Rough figures, taken from calculations and perturbed at random

At the approximate r²SCAN level, Mo hopping between interstitial positions in corundum alumina [R-3c, no. 167] (2+ charge state, unpaired electrons: 2) (remark: 1 of the search's elastic bands or relaxations gave no result, which could hide a lower path) shows a ΔEm ([0 0 1] direction) of 3.64 eV. According to approximate HSE06, vacancy-mediated C diffusion on the O sublattice in zircon-type hafnium silicate [I41/amd, no. 141] (2- charge state) (remark: At the highest saddle the closed shell isn't the lowest electronic state) has a ΔEm ([0 1 0] direction) of 3.92 eV. According to approximate HSE06, P hopping between interstitial positions in α-quartz germanium dioxide [P3121, no. 152] (1- charge state) (remark: In r2SCAN a form with the displaced host atom further from the guest, or the host further rearranged, lies up to 0.3 eV below the lowest compact form) has a three-dimensional migration energy of 2.7 eV. According to approximate r²SCAN, Mg migration by the interstitial mechanism in InGaZnO4 [P2/m] (ordered crystalline, charge +2) has a ΔEm ([0 1 0] direction) of 1.03 eV. At the approximate r²SCAN level, Fe hopping between interstitial positions in rhombohedral lithium tantalate [R3c, no. 161] (3+ charge state, unpaired electrons: 5) (remark: If the spin changes on the way, to 3 unpaired electrons, the barrier in r2SCAN could be as low as 2.51 eV) shows a three-dimensional migration energy of 2.82 eV. At the approximate HSE06 level, Ru hopping between interstitial positions in garnet YAG [Ia-3d, no. 230] (1+ charge state, unpaired electrons: 1) shows a ΔEm ([1 1 1] direction) of 1.26 eV. At the approximate r²SCAN level, vanadium hopping between interstitial positions in monoclinic zirconia [P21/c, no. 14] (5+ charge state) shows a ΔEm ([1 0 1] direction) of 2.14 eV. According to approximate r²SCAN, C hopping between interstitial positions in polar orthorhombic hafnium oxide [Pca21, no. 29] (4+ charge state) has a ΔEm ([0 0 1] direction) of 0.69 eV.